Output of a DFT surrogate (not calculations)

- MnNaCs2O4 (space group P21/m): ML-r2SCAN+U and PBEsol+U total (electronic + ionic) dielectric constant 9.1
- Bi6Sc5Ca (space group C2/m), (0 1 0) surface plane: ML-r2SCAN+rVV10 specific surface energy 0.90 J/m²
- LaSi on CdS(0001): ML-r2SCAN specific interfacial energy -2.05 J/m²
- CrBe11O12 (space group P42/mmc): ML-r2SCAN+U bulk modulus 220 GPa
- GaGe2Si4As (space group R3m): ML-r2SCAN+rVV10 bulk modulus 85 GPa
- Li3HS2O8 (space group P21/c): ML-HSE06 predicted band-gap energy 8.07 eV
- a-Se51Ge40As9: ML-r2SCAN+D3 (remark: a learned potential made the glass) formation energy -0.12 eV/atom
- MgZn7Cd7As11W7 (space group Pmm2): ML-r2SCAN modulus of rigidity 46.4 GPa
- C2/m Ni3Sn4(20-1) on Fd-3m LiGa(110), fit 3: ML-r2SCAN+rVV10 (remark: this method failed a lab check) W_sep 1.72 J/m²
- SnInPt6 (space group P4/mmm), (1 1 0) surface plane: ML-r2SCAN electron work function 4.74 eV
- cubic Ca(111)/cubic GaN(100): ML-r2SCAN+rVV10 (remark: this method failed a lab check) W_sep 3.71 J/m²
- Y2CoC (space group Cmcm): ML-r2SCAN plasma frequency ω_p 1.86 eV
- MgZnGe2P4 (space group I-4), P vacancy: ML-HSE06 (remark: further charges may be stable) (1-/0) thermodynamic transition level above the valence band edge 0.93 eV
- Al2CaSrO5 (space group P21/c): ML-r2SCAN electron effective mass m* 0.45 m₀
- AlZr2 (space group P63/mmc), (11-22) surface plane: ML-r2SCAN electron work function 3.74 eV
- amorphous Y0.8Zr0.2O1.6/InP stack: ML-r2SCAN with hybrid band edges (remark: a learned potential made the glass; this method failed a lab check) CBO (insulator minus the semiconductor) 2.42 eV